Estimated by a model fitted to DFT

{"compound": "ZnS", "space_group": "F-43m", "system": "Mo migration by the vacancy mechanism, zinc-blende, on Zn's site, paired with a vacancy of Zn, charge -2", "method": "surrogate r2SCAN", "migration barrier [eV]": 1.67}